Surrogate-model predictions for real and hypothetical materials.

Formula, Space group, Method, Result
arsenopyrite-type FeAsSe, -, ML-r2SCAN meta-GGA, ΘD from the first moment of the phonon DOS 437 K
Ag2LiSbS4, I-42m, ML-r2SCAN meta-GGA, Poisson's ratio (μ) 0.377